Compound & Symmetry & Theory & Electron mass (in the ab plane) [m_e] \\
\hline
MnCoF$_{4}$ & No. 109 & ML-r²SCAN+U & 8.1 \\
Ra$_{2}$LaNbO$_{6}$ & No. 87 & ML-r²SCAN & 0.91 \\
FrCInCl6 & P312 & ML-r²SCAN+U+rVV10 & 0.98 \\
Fr$_{2}$CoMo$_{3}$O$_{13}$ & No. 160 & ML-r²SCAN+U & 25.7 \\
ThKPO & No. 129 & ML-r²SCAN & 0.46 \\
Sr$_{3}$Te$_{2}$Se & No. 164 & ML-r²SCAN+rVV10 & 0.37 \\
Li$_{2}$PbGeF$_{8}$ & No. 82 & ML-r²SCAN & 1.55 \\
LiZnIn$_{7}$Te$_{8}$ & No. 160 & ML-r²SCAN+rVV10 & 0.216 \\
Y$_{3}$Ta$_{2}$N$_{5}$Se$_{2}$ & No. 139 & ML-r²SCAN & 0.188 \\
Cs$_{7}$SrBi$_{2}$B$_{15}$O$_{30}$ & No. 155 & ML-r²SCAN & 1.77 \\
Li$_{2}$PdO$_{2}$ & No. 139 & ML-r²SCAN & 1.04 \\
K$_{6}$Be$_{2}$O$_{5}$ & No. 136 & ML-r²SCAN & 0.56 \\
CsSnAl$_{2}$Cl$_{8}$ & No. 148 & ML-r²SCAN+rVV10 & 3.0 \\
CrN$_{2}$ & No. 194 & ML-r²SCAN & 1.38 \\
RbGe & I41/acd & ML-r²SCAN & 0.47 \\
WSeS & P63mc & ML-r²SCAN+rVV10 & 0.47 \\
KInBr$_{2}$F$_{2}$ & No. 123 & ML-r²SCAN & 0.45 \\
FrRb7S4Br8F16 & P4/mmm & ML-r²SCAN+rVV10 & 2.13 \\
LiTaO2 & P63/mmc & ML-r²SCAN & 1.92 \\
AgAcS4O14 & I4 & ML-r²SCAN & 0.66 \\
Ba$_{4}$As$_{2}$O$_{9}$ & No. 176 & ML-r²SCAN & 0.51 \\
TlScMoO$_{6}$ & No. 149 & ML-r²SCAN & 0.74 \\
Sn$_{4}$TeO$_{3}$ & No. 160 & ML-r²SCAN+rVV10 & 0.48 \\
CsK3(NO3)4 & R32 & ML-r²SCAN & 2.33 \\
Na$_{2}$BaPuF$_{8}$ & No. 119 & ML-r²SCAN & 37 \\
K$_{5}$EuF$_{8}$ & No. 82 & ML-r²SCAN+U & 47 \\
Ba3PbF8 & I4/mmm & ML-r²SCAN+rVV10 & 1.05 \\
SrNb2O3(AsO4)2 & R-3m & ML-r²SCAN & 0.56 \\
Ag$_{2}$InGaS$_{4}$ & No. 121 & ML-r²SCAN & 0.160 \\
AsCaNbO6 & P312 & ML-r²SCAN & 0.56 \\
Cs$_{3}$MgCl$_{5}$ & No. 140 & ML-r²SCAN+rVV10 & 0.43 \\
ScTlVBr$_{6}$ & No. 149 & ML-r²SCAN+rVV10 & 5.9 \\